ML estimates for materials that may not exist (not calculations)

compound; method; remark; Young's modulus [GPa]
amorphous Co0.27B0.39P0.17N0.17; ML-r2SCAN meta-GGA; "a learned potential made the glass; the modulus is about 15% above a fully relaxed glass's"; 157
amorphous As0.25Sb0.35Te0.17S0.23; ML-r2SCAN+rVV10; a learned potential made the glass; 23.1
amorphous Ni0.3N0.29H0.41 (ρ = 2.359 g/cm³); ML-r2SCAN+rVV10; a learned potential made the glass; 142
amorphous In51Ga27Al22 oxide; ML-r2SCAN+rVV10; a learned potential made the glass; 114
amorphous Te48Al40Ga12 oxide; ML-r2SCAN+rVV10; a learned potential made the glass; 68
amorphous boron aluminum indium lanthanum oxynitride (Al/(B+Al+In+La) = 0.28, In/(B+Al+In+La) = 0.28, La/(B+Al+In+La) = 0.11, N/(N+O) = 0.41); ML-r2SCAN+rVV10; a learned potential made the glass; 100
amorphous Sn0.43P0.29Si0.14Ge0.14O2.145; ML-r2SCAN+rVV10; a learned potential made the glass; 71
amorphous Y0.36Zr0.33W0.31; ML-r2SCAN meta-GGA; "a learned potential made the glass; the modulus is about 15% above a fully relaxed glass's"; 62
amorphous Ag65Si21Zn14 oxide; ML-r2SCAN+rVV10; a learned potential made the glass; 65
amorphous aluminum hafnium oxynitride (Hf/(Al+Hf) = 0.36, N/(N+O) = 0.48); ML-r2SCAN+rVV10; a learned potential made the glass; 175
amorphous Sb0.39Se0.61; ML-r2SCAN+rVV10; a learned potential made the glass; 19.3
amorphous Ta–Fe (75 at.% Ta and 25 at.% Fe); ML-r2SCAN meta-GGA; "a learned potential made the glass; the modulus is about 15% above a fully relaxed glass's"; 140
amorphous Si0.45B0.34Al0.21O1.725; ML-r2SCAN+rVV10; a learned potential made the glass; 55
amorphous Ta0.68Ge0.23Si0.09O2.34; ML-r2SCAN+rVV10; a learned potential made the glass; 82
amorphous Ta50Al25Zr13Te12 oxide; ML-r2SCAN+rVV10; a learned potential made the glass; 95
amorphous In0.17Ge0.12P0.08Se0.63; ML-r2SCAN+rVV10; a learned potential made the glass; 22.7
amorphous Ta0.69Ni0.31; ML-r2SCAN meta-GGA; "a learned potential made the glass; the modulus is about 15% above a fully relaxed glass's"; 144
amorphous Fe76Hf14Ba10 oxide; ML-r2SCAN+rVV10; a learned potential made the glass; 93
amorphous Pt37Ga23Mg22Ge18 oxide; ML-r2SCAN+rVV10; a learned potential made the glass; 89
amorphous Ag0.13Si0.38Sb0.16Te0.33; ML-r2SCAN+rVV10; a learned potential made the glass; 41.1
amorphous Si0.45Sr0.39Na0.16O1.37; ML-r2SCAN+rVV10; a learned potential made the glass; 60
amorphous Ti0.19Te0.37Se0.44; ML-r2SCAN+rVV10; a learned potential made the glass; 23.5
amorphous C70Si30 at 2.315 g/cm³; ML-r2SCAN+rVV10; a learned potential made the glass; 186
amorphous Ca0.66Ta0.18Y0.16O1.35; ML-r2SCAN+rVV10; a learned potential made the glass; 82